# Neural-network predictions for known or invented materials

ML-r²SCAN gives a-Mg-In-Zn-O (cation ratio Mg:In:Zn = 66:22:12) (remark: a learned potential made the glass) an ε_s of 12.

ML-r²SCAN predicts that a-Lu-Hf-Zr-O (cation ratio Lu:Hf:Zr = 39:32:29) (remark: a learned potential made the glass) has an ε_s of 19.

ML-r²SCAN gives amorphous Ni76Zn24 oxide (remark: a learned potential made the glass) an ε_s of 13.

ML-r²SCAN gives a-Si0.213B0.787:H (11 at.% H, mass density 2.037 g cm⁻³) (remark: a learned potential made the glass) an ε_s of 15.

ML-r²SCAN gives a-Hf27.8Zr9.8O36.8N25.6 (remark: a learned potential made the glass) an ε_s of 26.

ML-r²SCAN gives amorphous Mg/Sr-doped Nb2O5 (14 cation % Mg and 5 cation % Sr) (remark: a learned potential made the glass) an ε_s of 21.

ML-r²SCAN gives amorphous S57Zn31Zr12 oxide (remark: a learned potential made the glass) an ε_s of 8.

ML-r²SCAN predicts that a-Ta-La-Hf-O (cation ratio Ta:La:Hf = 65:26:9) (remark: a learned potential made the glass) has an ε_s of 20.

ML-r²SCAN predicts that a-Bi-Nb-Si-O (cation ratio Bi:Nb:Si = 45:33:22) (remark: a learned potential made the glass) has an ε_s of 21.

ML-r²SCAN gives amorphous tin-germanium-antimony-selenium (7 at.% Sn, 9 at.% Ge, 11 at.% Sb and 73 at.% Se) (remark: a learned potential made the glass) an ε_s of 14.

ML-r²SCAN predicts that amorphous Nb-doped HfO2 (14 cation % Nb) (remark: a learned potential made the glass) has an ε_s of 20.

ML-r²SCAN predicts that amorphous antimony-tellurium (76 at.% Sb and 24 at.% Te) (remark: a learned potential made the glass) has an ε_s of 42.

ML-r²SCAN predicts that a-Si-In-Ti-Zr-O (cation ratio Si:In:Ti:Zr = 32:24:23:21) (remark: a learned potential made the glass) has an ε_s of 14.

ML-r²SCAN predicts that a-Si-In-Zn-O (cation ratio Si:In:Zn = 49:44:7) (remark: a learned potential made the glass) has an ε_s of 9.

ML-r²SCAN gives a-(Ti0.51Zr0.39Te0.1)O2 (remark: a learned potential made the glass) an ε_s of 26.

ML-r²SCAN predicts that amorphous niobium-silicon-selenium (43 at.% Nb, 22 at.% Si and 35 at.% Se) (remark: a learned potential made the glass) has an ε_s of 17.

ML-r²SCAN predicts that a-Mg39.5B13.2O23.7N23.7 (remark: a learned potential made the glass) has an ε_s of 10.

ML-r²SCAN gives amorphous Al-doped GeO2 (7 cation % Al) (remark: a learned potential made the glass) an ε_s of 5.7.

ML-r²SCAN gives a-P-Ge-W-O (cation ratio P:Ge:W = 52:30:18) (remark: a learned potential made the glass) an ε_s of 6.6.

ML-r²SCAN predicts that a-Ga-Al-Si-O (cation ratio Ga:Al:Si = 73:15:12) (remark: a learned potential made the glass) has an ε_s of 10.

ML-r²SCAN predicts that amorphous Cr92B8 oxynitride with 13% N (remark: a learned potential made the glass) has an ε_s of 13.

ML-r²SCAN predicts that amorphous Si62Sr25B13 oxynitride with 59% N (remark: a learned potential made the glass) has an ε_s of 9.

ML-r²SCAN gives amorphous Zr63Al37 oxynitride with 49% N (remark: a learned potential made the glass) an ε_s of 22.

ML-r²SCAN gives amorphous boron-selenium (13 at.% B and 87 at.% Se) (remark: a learned potential made the glass) an ε_s of 8.